Estimated by a model fitted to DFT

At the estimated r2SCAN+rVV10 level, Sb2TeSe2(0001) with a V3Sn(111) overlayer (remark: this method failed a lab check: work of separation) shows a W_sep of 2.4 J m⁻².